These calculated values have been blurred a little, so none is exact

| Formula | Symmetry | Case | Method | Remark | Result |
|---|---|---|---|---|---|
| silicon | - | Zn_Si-C_i pair | approximate HSE06 | Zn_Si–C_i(0) can rearrange into a lower defect; Zn_Si–C_i(0) has rearranged away from the named sites; the host may rearrange around Zn_Si–C_i(0); Zn_Si–C_i can rearrange into a lower defect | binding energy in the neutral charge state 1.79 eV |
| α-Al2O3 | - | one C atom in place of a host O atom directly beside Ga on the Al sublattice | approximate HSE06 | - | transition level below conduction band (-1/-2) 3.01 eV |
| monoclinic HfO2 | P21/c | Ti-on-Hf substitution directly beside the F-on-O substitution | approximate HSE06 | - | transition level for 0/-1 relative to the VBM 4.96 eV |
| 4H-SiC | P63mc | nearest-neighbour configuration of a vacant C site and the P-on-Si substitution | approximate HSE06 | - | position of the +1/0 level above the VBM 1.85 eV |
| ZrO2 | - | Na in interstitial configuration in charge state +1, monoclinic | approximate r2SCAN | - | migration barrier (within the (-1 0 2) plane) 2.38 eV |